Learned estimates of DFT results for materials that may not exist:

crystal & space group & system & functional & remark & formation energy with Fermi level at valence band top (charge +2) [eV] \\
\hline
NdOF & R-3m, rhombohedral & carbon replacing oxygen, in the growth that favours it most & ML-r²SCAN with HSE06 band edges & further charges may be stable & -2.56 \\
C2H4CdN8O2 & P-1, triclinic & cadmium-on-carbon antisite, in the growth that favours it most & ML-r²SCAN with HSE06 band edges & further charges may be stable & 0.69 \\
LaOF & P4/nmm & La vacancy, in the growth that favours it most & ML-r²SCAN with HSE06 band edges & further charges may be stable & 2.92 \\
Sr5Nb4O15 & P-3m1, trigonal & strontium-on-niobium antisite, in the growth that favours it most & ML-r²SCAN with HSE06 band edges & further charges may be stable & 1.73 \\
BiSe2 & C2/m & As on Se's site, in the growth that favours it most & ML-r²SCAN+rVV10 with HSE06 band edges & further charges may be stable & 1.14 \\
BiAsO2 & C2/m, monoclinic & nitrogen replacing oxygen, in the growth that favours it most & ML-r²SCAN+rVV10 with HSE06 band edges & further charges may be stable & 2.50 \\
SrHfO3 & Pnma & C on Hf's site, in the growth that favours it most & ML-r²SCAN with HSE06 band edges & further charges may be stable & 0.70 \\
Ba6ZrO8 & Fm-3m, cubic & zirconium vacancy, in the growth that favours it most & ML-r²SCAN with HSE06 band edges & further charges may be stable & 3.51 \\
BaGeSnS4 & P21/m & Te on Ge's site, in the growth that favours it most & ML-r²SCAN+rVV10 with HSE06 band edges & further charges may be stable & 0.17 \\
Zn3MnS4 & Pmn21 & interstitial S, in the growth that favours it most & ML-r²SCAN with HSE06 band edges & further charges may be stable & 1.21 \\
Hf3TeS5 & P31m & Hf vacancy, in the growth that favours it most & ML-r²SCAN+rVV10 with HSE06 band edges & further charges may be stable & 2.84 \\
AgSbSeS & I212121, orthorhombic & selenium vacancy, in the growth that favours it most & ML-r²SCAN with HSE06 band edges & further charges may be stable & 0.54 \\